Q: What does ML-HSE give for the P vacancy in ordered GaAs0.5P0.5 in R3m (remark: further charges may be stable)?
A: The (0/-) acceptor level below the conduction band is 1.0 eV.

Q: What does ML-DD-RSH-CAM give for antisite In on the S sublattice in In2AgP2IrSeS2 in P1 (remark: further charges may be stable)?
A: The (0/-) acceptor level below the conduction band is 0.5 eV.

Q: What does ML-HSE give for the N vacancy in Mg2InNbN4 in Pmn21 (remark: further charges may be stable)?
A: The (0/-) acceptor level below the conduction band is 0.5 eV.

Q: What does ML-HSE give for the F vacancy in SnF3 in R-3 (remark: further charges may be stable)?
A: The (0/-) acceptor level below the conduction band is 1.9 eV.